Actually the ML-estimated Young's modulus of Er0.5336Tm0.1334Yb0.667Lu0.667Si2O7 is 191 GPa.
Actually the ML-estimated Young's modulus of MgPdSO6 is 125 GPa.
Actually the ML-estimated Young's modulus of Zr3MoGa2C2 is 229 GPa.